Surrogate-model predictions

ML-r2SCAN+rVV10 gives Fm-3m Pt(100) on P-3m1 La2O2S(0001) (remark: this method failed a lab check: work of separation) a work of separation of 1.6 J/m².
ML-r2SCAN+rVV10 predicts that cubic SiGe(110) on top of cubic SrN₂O₆(110) has a work of separation of 0.5 J/m².
ML-r2SCAN+rVV10 gives tetragonal ZnSiAs₂(100) on top of rock-salt KF(100) a work of separation of 0.2 J/m².
ML-r2SCAN+rVV10 predicts that perovskite LaLuO₃(001) on top of cubic PbSe(110) has a work of separation of 1.1 J/m².
ML-r2SCAN+rVV10 predicts that CsCl-type ThTe(111) on top of hexagonal Ti₂GaC(0001) has a work of separation of 2.7 J/m².
ML-r2SCAN+rVV10 gives Pnma BaCeO3(001) on Cmcm TlI(001) a work of separation of 0.8 J/m².
ML-r2SCAN+rVV10 predicts that Pm-3m HfIr3(100) on Pm-3m HoHg(110) has a work of separation of 4 J/m².
ML-r2SCAN+rVV10 gives monoclinic NbSe₃(001) on top of tetragonal Ti₄O₅(101) a work of separation of 2.6 J/m².
ML-r2SCAN+rVV10 gives tetragonal Nb₄N₅(001) on top of tetragonal BAsO₄(100) (remark: this method failed a lab check: work of separation) a work of separation of 1.1 J/m².
ML-r2SCAN+rVV10 predicts that rhombohedral NiS(11-20) on top of tetragonal W₂B(211) has a work of separation of 3.2 J/m².
ML-r2SCAN+rVV10 gives I-42m Cu2CdSnTe4(101) on P-3m1 MgCl2(0001) a work of separation of 0.1 J/m².
ML-r2SCAN+rVV10 predicts that tetragonal Zr₂Si(101) on top of tetragonal Sr₂TiO₄(110) (remark: this method failed a lab check: work of separation) has a work of separation of 1.7 J/m².
ML-r2SCAN+rVV10 gives orthorhombic BaPd(111) on top of trigonal Pr₂O₂Se(01-11) (remark: this method failed a lab check: work of separation) a work of separation of 0.8 J/m².
ML-r2SCAN+rVV10 gives rock-salt InTe(110) on top of rock-salt ThSe(100) a work of separation of 1.2 J/m².
ML-r2SCAN+rVV10 predicts that orthorhombic Cu₃Sn(100) on top of fcc Rh(100) has a work of separation of 3.8 J/m².
ML-r2SCAN+rVV10 gives hexagonal WN(0001) on top of tetragonal TiSb₂(112) a work of separation of 3.9 J/m².
ML-r2SCAN+rVV10 predicts that Ru-terminated RuSi(111) with a V(110) overlayer (remark: this method has passed no lab check, and failed one on pairs that react) has a work of separation of 4.9 J/m².
ML-r2SCAN+rVV10 predicts that fcc Cu(110) on top of D03 LaMg₃(111) has a work of separation of 2.4 J/m².
ML-r2SCAN+rVV10 gives cubic HoTl(110) on top of CaCu5-type ThIr₅(0001) a work of separation of 4.2 J/m².
ML-r2SCAN+rVV10 predicts that cubic LaRu₂(111) on top of cubic Na₂Se(110) (remark: this method failed a lab check: work of separation) has a work of separation of 1 J/m².
ML-r2SCAN+rVV10 gives cubic SrTl(110) on top of cubic Ca(100) a work of separation of 1.1 J/m².
ML-r2SCAN+rVV10 gives rhombohedral Ni₃Se₂(10-11) on top of trirutile MgSb₂O₆(100) (remark: this method failed a lab check: work of separation) a work of separation of 0.7 J/m².
ML-r2SCAN+rVV10 predicts that bcc K(110) on top of bcc V(110) has a work of separation of 1 J/m².
ML-r2SCAN+rVV10 gives hexagonal Hf₅Si₃(0001) on top of cubic Si(111) (remark: this method failed a lab check: work of separation) a work of separation of 3.4 J/m².
ML-r2SCAN+rVV10 predicts that rhombohedral RbLuSe₂(10-14) on top of orthorhombic SnS(100) has a work of separation of 0.4 J/m².
ML-r2SCAN+rVV10 predicts that orthorhombic Ta₅B₆(010) on top of hexagonal MoC(10-10) has a work of separation of 5.4 J/m².
ML-r2SCAN+rVV10 gives hexagonal Hf₅Ge₃(10-10) on top of cubic Rb₂Se(110) (remark: this method failed a lab check: work of separation) a work of separation of 1 J/m².
ML-r2SCAN+rVV10 predicts that fcc Pb(110) on top of tetragonal Mo₃B₂(201) has a work of separation of 2.1 J/m².
ML-r2SCAN+rVV10 predicts that P63/mmc Ta2AlC(0001) on C2/m NbAs2(20-1) has a work of separation of 4.2 J/m².
ML-r2SCAN+rVV10 gives P4/nmm InBi(001) on Fm-3m Tl2PtCl6(111) (remark: this method failed a lab check: work of separation) a work of separation of 0.3 J/m².
ML-r2SCAN+rVV10 predicts that SnO₂(100) with a V(110) overlayer (remark: this method failed a lab check: a work of adhesion's change between two substrates) has a work of separation of 5.2 J/m².
ML-r2SCAN+rVV10 predicts that Pm-3m LaSn3(110) on Fd-3m LuRh2(100) has a work of separation of 3.1 J/m².